Machine-learning estimates, not calculations

The 1NN complex of the P_Al substitutional defect with the Mn interstitial in α-Al2O3 was studied in ML-predicted HSE06, where its binding energy of the 0 complex equals 2.05 eV.
O on N's site next to interstitial Cl in hexagonal GaN was studied in ML-estimated HSE06, where its fixed-charge binding energy (q = +1) equals 0.41 eV.
Within ML-estimated HSE06, the 1NN complex of the La-on-Hf substitution with In on the Hf sublattice in monoclinic HfO2 (space group P21/c) is found to have a fixed-charge binding energy for In_Hf(-1) + La_Hf(-1) → In_Hf–La_Hf(-2) of -0.06 eV.